ML-r²SCAN gives Al2 Rh3 Ti1 (P4/nmm, No. 129) an elastic modulus c11 of 336 GPa.
ML-r²SCAN predicts that In3 Pd4 Sc1 (I4/mmm, No. 139) has an elastic modulus c11 of 207 GPa.
ML-r²SCAN predicts that HfPdNi (Cmcm) has an elastic modulus c11 of 234 GPa.
ML-r²SCAN predicts that Ag1 Nb3 Os8 (P3m1, No. 156) has an elastic modulus c11 of 466 GPa.
ML-r²SCAN predicts that Au3 Ca2 Y2 (I4/mmm, No. 139) has an elastic modulus c11 of 86 GPa.
ML-r²SCAN gives LaPtPd (P-62m) an elastic modulus c11 of 162 GPa.
ML-r²SCAN gives Ga1 Sc1 Si1 Zn1 (Pmmm, No. 47) an elastic modulus c11 of 160 GPa.
ML-r²SCAN predicts that As4 Ca3 Cu2 Rh1 Zn3 (C2/m, No. 12) has an elastic modulus c11 of 131 GPa.